Values estimated by a neural network for known or invented materials.

Crystal; Symmetry; Functional; Remark; Result
PbZr0.5Ti0.5O3/Ba0.5Sr0.5TiO3 (substrate: K0.5Na0.5NbO3(001)); -; an ML model of a dielectric-dependent hybrid+SOC; this method failed a lab check; conduction band offset (second layer relative to the first layer) -0.6 eV
interface between Nb6C5 and CdSe(10-10); -; ML-r2SCAN meta-GGA; -; interfacial energy per unit area (γ_int) 1.0 J m-2
Ca2SnHfO6; P-1; ML-r²SCAN, quasi-harmonic to first order; -; average linear CTE at 300 K (r2SCAN) 7 ppm/K
La3RuAg2; P-3m1; ML-r2SCAN meta-GGA; -; E_f -0.2 eV/atom